Machine-learning estimates, not calculations

tetragonal IrO2(101) grown on hexagonal ThIr5(10-10)
functional: ML-r2SCAN+rVV10
interface separation energy: 4.23 J m-2

P63/mmc CuS(0001) on P21/m ZrTe3(001)
functional: ML-r2SCAN+rVV10
interface separation energy: 0.79 J m-2

monoclinic TaS3(10-1) grown on orthorhombic TiSi(001)
functional: ML-r2SCAN+rVV10
interface separation energy: 0.88 J m-2

monoclinic Nb2O5(111) grown on monoclinic ZrO2(111)
functional: ML-r2SCAN+rVV10
interface separation energy: 1.44 J m-2